These calculated values have been blurred a little, so none is exact

approximate HSE06 run on α-quartz SiO2, nearest-neighbor pair of a potassium interstitial and a C_Si substitution finished: binding energy (positive if they attract) (C_Si(+1) + K_i(+1) → C_Si–K_i(+2)) = 0 eV
approximate HSE06 run on monoclinic HfO2, W on the Hf site next to an O interstitial (remark: W_Hf–O_i(-2) is lower with its parts further apart; the host may rearrange around W_Hf–O_i(-3)) finished: location of ε(-2/-3) above the valence band edge = 4.31 eV
approximate HSE06 run on alpha-Al2O3 [R-3c], yttrium on the aluminum site next to an extra, interstitial oxygen atom finished: depth of the +1/0 level below the CBM = 6.64 eV